Machine-learning estimates, not calculations

At the ML-r2SCAN+rVV10 level, a film of BaSiO<sub>3</sub>(001) on Ca<sub>4</sub>As<sub>2</sub>O(001) shows a separation work of 1.07 J m⁻².